Estimates for ideal, clean interfaces

{"formula": "orthorhombic Co₂Si(001) deposited on TaN(112̄0) [P6̄m2]", "xc": "ML-r2SCAN+rVV10", "work of separation [J/m²]": 3.67}